Machine-learning estimates for known or invented materials

Within ML-r2SCAN+rVV10, the (100) surface of Rb2RuBr4F2 (space group C2/m) is found to have a surface energy of 0.18 J m⁻².

Na$_2$BaNiH$_8$ (space group P2/m, no. 10) was studied in ML-DFT (r2SCAN), where its hole eff. mass equals 0.99 m_e.